Machine-learning estimates, not calculations

When vacancy-assisted Ta on Al sites (with V_Al) [-1] in AlN (wurtzite) is calculated with ML-predicted HSE06, the migration energy is 3 eV.
When the +3 state of Nb atom at an interstitial site in zinc-blende InP is calculated with ML-predicted r2SCAN, the long-range migration barrier is 1.58 eV.
When Ta_Ti with a neighbouring V_Ti in TiC [Fm-3m] (rock-salt) is calculated with ML-r2SCAN, the rate-limiting migration barrier is 5.67 eV.
When vacancy-mediated Be_Si (V_Si partner) in NiSi [Pnma] (orthorhombic) is calculated with ML-predicted r2SCAN, the energy barrier for diffusion (excluding formation) is 1.18 eV.
When the 0 state of Zr on interstitial sites in zinc-blende GaAs is calculated with ML-predicted r2SCAN, the migration energy is 1.72 eV.
When Mo(i) [0] in zinc-blende ZnS is calculated with ML-predicted HSE06, the long-range migration barrier is 1.14 eV.
We ran surrogate HSE06 on the 0 state of mobile interstitial Mn in bixbyite Sc2O3 and found that its energy barrier for diffusion (excluding formation) is 1.05 eV.
When Cu on interstitial sites in the -1 charge state in rock-salt MgO is calculated with surrogate r2SCAN, the migration enthalpy is 0.8 eV.
When La_i(+3) in BN (zinc-blende) is calculated with surrogate r2SCAN, the diffusion barrier is 3.05 eV.
We ran ML-estimated HSE06 on the Zr_Zn–V_Zn complex in the 0 charge state in ZnO [P63mc] (wurtzite) and found that its diffusion barrier is 1.57 eV.
When Fe_i in charge state +3 in LiTaO3 (rhombohedral) is calculated with ML-estimated r2SCAN, the migration enthalpy is 1.76 eV.
When the +1 state of Ni on interstitial sites in Ge [Fd-3m] (diamond-cubic) is calculated with estimated r2SCAN, the kinetic barrier to long-range diffusion is 0.13 eV.
We ran surrogate r2SCAN on the 0 state of Ti_int in GaSb (zinc-blende) and found that its hopping barrier for long-range diffusion is 1.12 eV.
When vacancy-assisted Hf on Si sites (with V_Si) in the -2 charge state in 3C-SiC is calculated with ML-HSE06, the rate-limiting migration barrier is 4 eV.
When Br(i)(-1) in Y3Al5O12 [Ia-3d] (garnet) is calculated with ML-estimated r2SCAN, the activation energy for migration is 1.06 eV.
When the interstitial B atom, q = +1 in HfO2 [Pca21] (polar orthorhombic) is calculated with surrogate r2SCAN, the rate-limiting migration barrier is 1.21 eV.
When interstitial Mo [+1] in ZrO2 [P21/c] (monoclinic) is calculated with surrogate r2SCAN, the hopping barrier for long-range diffusion is 2.84 eV.
When the B interstitial [+3] in GeO2 [P3121] (α-quartz) is calculated with ML-HSE06, the migration energy is 0.82 eV.
When W on interstitial sites in charge state +4 in Ga2O3 (β-phase) is calculated with estimated r2SCAN, the migration barrier is 1.46 eV.
We ran estimated r2SCAN on Nb_int^+5 in InGaZnO4 (ordered crystalline) and found that its long-range migration barrier is 1.78 eV.
When migration of interstitial W in YF3 [Pnma] (orthorhombic, charge +1) is calculated with ML-predicted HSE06, the migration enthalpy is 1.53 eV.
When diffusing P interstitials [-1] in wurtzite BeO is calculated with ML-r2SCAN, the migration energy is 1.51 eV.
We ran ML-predicted r2SCAN on the interstitial Sb atom in the +3 charge state in SnO [P4/nmm] (tetragonal) and found that its migration barrier is 1.02 eV.
We ran estimated HSE06 on vacancy-mediated C diffusion in Al2O3 [R-3c] (corundum, on O's site, paired with a vacancy of O, charge +2) and found that its migration enthalpy is 2.74 eV.
When As_Si with a neighbouring V_Si, q = -2 in silicon is calculated with ML-predicted HSE06, the migration enthalpy is 1.23 eV.
When Re atom at an interstitial site, q = +3 in In2O3 [Ia-3] (bixbyite) is calculated with surrogate r2SCAN, the activation energy for migration is 1.96 eV.
We ran ML-estimated r2SCAN on diffusing Re interstitials, q = +2 in ZrSiO4 [I41/amd] (zircon-type) and found that its migration barrier is 1.43 eV.
When the +1 state of mobile interstitial As in diamond is calculated with ML-predicted r2SCAN, the activation energy for migration is 4.59 eV.
When Pd_int [+4] in La2O3 (hexagonal) is calculated with surrogate HSE06, the migration barrier is 1.84 eV.
When S on interstitial sites in charge state -2 in SnO2 (rutile) is calculated with estimated HSE06, the long-range migration barrier is 0.41 eV.
We ran estimated HSE06 on interstitial Br carrying total charge +3 in BAs (zinc-blende) and found that its migration barrier is 2.33 eV.
We ran ML-estimated r2SCAN on Au migration by the interstitial mechanism in HfSiO4 [I41/amd] (zircon-type, charge +3) and found that its migration barrier is 0.93 eV.